Estimates, from a fitted model

Each compound, then its ML-estimated E_g [eV]
Bi3InO6 | 2.7
CaHf2TeO8 | 4.3
Cu1.632Mg0.288O0.96N0.12 [No. 224] | 2.3
CsPbBr0.4Cl2.6 | 2.8
AgGaAs2Se6 | 1.7
Ir0.58Rh0.36Se1.8S0.2 | 0.64
Li3BAs2O8 | 5.5
Cu2Zn0.6Cd0.4SnS4 | 1.4
YRb3Cl6 | 6.7
SnZnRb2Te4 | 1.2
Sr5Ta1.94P2.06O15 | 4.8
CsNdSn2Br8 | 3.0
PbKSb3O6 | 2.8
Li0.1ZnCu1.9SnS4 | 1.5
Cr0.52HoO3Sc0.48 | 3.3
Al0.64Au0.1222In0.0078Ga0.23N | 3.2